Task: estimate the ML-DFT-r2SCAN result for Pt3Ag2Pd (space group P-3m1).
Answer: reflectance at 650 nm 69.5 %